# ML estimates for real and hypothetical materials (not simulated directly)

1. AlBSe3 (space group R-3, no. 148): ML-r²SCAN+rVV10 elastic stiffness C44 5.0 GPa
2. Al4CoRh2 (space group R-3m, no. 166): ML-r²SCAN elastic stiffness C44 76.8 GPa
3. ScZn2Ge2 (space group Cmcm): ML-r²SCAN elastic stiffness C44 55.2 GPa
4. Zr4BN2 (space group Cmcm, no. 63): ML-r²SCAN elastic stiffness C44 110.6 GPa